# Properties predicted by machine learning (not calculations)

SnS2 in R-3m, magnesium dopant on a tin site
functional: ML-DD-RSH-CAM
remark: further charges may be stable
acceptor ionization energy (-/0): 1.18 eV

Be4BPS4 in R3m
functional: ML-DFT-HSE06
predicted electronic band gap: 2.88 eV

amorphous 54.9SnO2–35.2ZnO–9.9B2O3 (mol%)
functional: ML-r2SCAN+rVV10
remark: a learned potential made the glass
volumetric mass density: 5.76 g/cc

Mg6NiCoO8 in P4/mmm
functional: ML-r2SCAN+U
formation energy: -2.61 eV per atom